Rough figures, taken from calculations and perturbed at random.

Next is the Al-on-Si defect in atomic layer 3 (site 3, next to 4 Si atoms) of the Si/amorphous Ni0.50Si0.50 junction, sample 4, where approximate HSE06 + SOC puts the shift of the electron barrier at 0.3 eV.
Based on approximate r²SCAN (VASP, relaxed), the shift of the electron barrier for S for Ge in plane 1 (site 2, with 2 Ge and 2 Si as neighbours) at a contact of amorphous Ti0.50(Si,Ge)0.50 on Si0.5Ge0.5, sample 7 is estimated at about -0.42 eV.
Turning to a substitutional gallium impurity at the Si0.5Ge0.5/amorphous Ti0.50(Si,Ge)0.50 junction (sample 9, atomic plane 1, germanium site 4, adjacent to 3 titanium, 2 germanium and 1 silicon atoms), the approximate HSE06 (VASP, unrelaxed, k points: 2) shift of the electron barrier amounts to about 0.2 eV.
The entry for the Sn-on-Si defect in atomic layer 3 (site 3, next to 4 Si atoms) of the Si/amorphous Ni0.50Si0.50 junction, sample 4 records the approximate r²SCAN (Ansatz, on VASP's structure, spin orbit: False) shift of the electron barrier as 0.14 eV.
The approximate HSE06 (Ansatz, unrelaxed, k points: 2, spin orbit: False) shift of the electron barrier for the Sn-on-Si defect in atomic layer 2 (site 1, next to 4 Si atoms) of the Si/amorphous Mo0.33Si0.67 junction, sample 2 is -0.05 eV.
The value we adopt for the approximate r²SCAN (VASP, unrelaxed, k points: 2) shift of the electron barrier of the P-on-Ge defect in atomic layer 3 (site 1, next to 4 Ge atoms) of the Ge/amorphous Ti0.50Ge0.50 junction, sample 2 is about -0.58 eV.
For the shift of the electron barrier for Sn-doped a-Ti0.50(Si,Ge)0.50/Si0.5Ge0.5 contact sample 13 (dopant on Si site 1, plane 2, coordination: 1 Ge + 3 Si), the approximate HSE06 + SOC value is -0.1 eV.
Note that the approximate r²SCAN (VASP, relaxed) shift of the electron barrier for the P dopant occupying Si site 1 in plane 2 of an amorphous Ti0.50Si0.50 contact to Si (1 Ti and 4 Si nearest neighbors, sample 7) is about -0.3 eV.
[approximate HSE06 + SOC] The shift of the electron barrier for a substitutional gallium impurity at the Si0.5Ge0.5/amorphous Ti0.33(Si,Ge)0.67 junction (sample 4, atomic plane 1, germanium site 4, adjacent to 2 titanium, 1 germanium and 2 silicon atoms) is about 0.01 eV.
We report the approximate r²SCAN (Ansatz, unrelaxed) shift of the electron barrier for the As-on-Si defect in atomic layer 2 (site 1, next to 4 Si atoms) of the Si/amorphous Ti0.50Si0.50 junction, sample 1 as -0.26 eV.
With exchange and correlation described by approximate r²SCAN (VASP, relaxed), the shift of the electron barrier for P-doped a-Ti0.50(Si,Ge)0.50/Si0.5Ge0.5 contact sample 4 (dopant on Si site 2, plane 4, coordination: 3 Ge + 1 Si) is about -0.3 eV.
